Estimates only: a machine-learned model predicted what each named method would give, and no value below is a calculation or measurement. Some random noise has been added.

The value we adopt for the estimated HSE06 stepwise interstitial binding energy of a single W interstitial trapped by a vacancy whose nearest neighbours include three Al in diamond-cubic germanium (remark: all defects neutral) is about 3.23 eV.
Our estimated HSE06 estimate of the trapping energy (energy released when the neutral cluster binds one more neutral interstitial) for one H atom in an interstitial position held at the vacancy-centred SV cluster in α-germanium is about 2.17 eV.
Estimated r2SCAN+rVV10 puts the relaxed work of separation (impurity left on the energetically preferred surface) for a film of Cu(001) on CaF2(111) (fluorite structure) with Cr impurities at 6.6e14 cm⁻² at the interface (remark: this method failed a lab check: a work of adhesion's change between two substrates) at 0.81 J/m^2.
For a system consisting of a Ti_Ge-Cr_i pair in germanium, the estimated HSE06 Eb for neutral pair from neutral constituents (energy cost of separating the pair) is 1.9 eV.
In this work, the binding energy (positive if they attract) (between neutral defects) for a complex of Ta replacing Ge and Li at an interstitial site in zincblende SiGe (F4̄3m, No. 216, an ordered alloy) at the estimated HSE06 level is 0.7 eV.
Checked the estimated r2SCAN segregation energy (energy change on moving the dopant from inside the semiconductor to its most stable interface site) for an extra Ag atom between lattice sites at an interface site in the Au/Si(100) stack (remark: an idealized interface) and got -2.5 eV.
Modelling Y on SiGe(100) with the C_Si substitutional defect at the interface (remark: an idealized interface) with estimated r2SCAN, one finds that the segregation energy (minimum dopant energy over interface sites minus its energy within the semiconductor) is -0.42 eV.
In this work, the solute segregation energy (energy with the dopant at its preferred interface site less that with it in the semiconductor) for the NbGe2/Si(111) interface with the Al_i defect (remark: an idealized interface) at the estimated r2SCAN level is about -3.05 eV.
Our estimated HSE06 estimate of the Eb (neutral defects, > 0 is attractive) for the oxygen–tantalum complex (O_Si–Ta_Si) in diamond cubic Si is about 2.5 eV.
The estimated HSE06 number for the E_bind (neutral defects, positive if bound) of a vacant Mg site complexed with an interstitial Zn atom in magnesium oxide (MgO) is 11.3 eV.
With exchange and correlation described by estimated r2SCAN, the work of separation (relaxed, with the impurity staying on whichever surface gives the lower energy) for an interface holding 2.8 Al atoms per square nanometre between In(101) and TaN(110) (rock salt structure) (remark: not checked against measurements) is about 1.6 J/m^2.
Estimated r2SCAN+rVV10 predicts the relaxed adhesion energy (work per area to split the interface, minimized over which surface keeps the impurity) for the TiAl(101)/ZrO2(210) (polar orthorhombic hafnia structure) stack with 7.8e14 atoms/cm² of Mn between the layers (remark: this method failed a lab check: a work of adhesion's change between two substrates) to be about 1.6 J/m^2.
For the interface segregation energy (referenced to the dopant inside the semiconductor, negative if the best interface site attracts it) of Mg on the Ge sublattice at the junction of ZrSi2 and Ge(110) (remark: an idealized interface), estimated r2SCAN yields about -1.7 eV.
The estimated HSE06 prediction for the binding energy (positive if they attract) (between neutral defects) of a Hf interstitial defect adjacent to a Sc interstitial defect (Hf_i–Sc_i) in tungstenite (tungsten disulfide) (P63/mmc, No. 194) is 0.4 eV.
Q: What is the estimated HSE06 binding energy of the complex (energy released on pairing) for neutral defects for a Mn-on-Ge substitution next to the N interstitial in zinc-blende Si0.5Ge0.5 (#216, ordered arrangement of the alloy atoms)? A: about 2.2 eV.
